Estimated by a model fitted to DFT

With ML-predicted HSE, we obtain for Na on Hf's site next to Sc on Hf's site in monoclinic HfO2 (space group P21/c) a pairing energy for Fermi level in the middle of the gap (positive means attraction) of -0.55 eV.